Output of a DFT surrogate for materials that may not exist.

ML-r²SCAN run on HfTe₅ [Pmmn, no. 59] (remark: without LO-TO splitting) finished: top zone-centre optical mode = 188 cm⁻¹
ML-r2SCAN+U+rVV10 run on Rb₄Pu₂H₃I₈Br [C2/m, no. 12] (remark: without LO-TO splitting) finished: top zone-centre optical mode = 1626 cm⁻¹
ML-r²SCAN run on Cs₂ZnF₄ [Cmce, no. 64] (remark: without LO-TO splitting) finished: top zone-centre optical mode = 424 cm⁻¹
ML-r2SCAN+rVV10 run on NiGa₂Se₄ [P3̄m1, no. 164] (remark: without LO-TO splitting) finished: top zone-centre optical mode = 319 cm⁻¹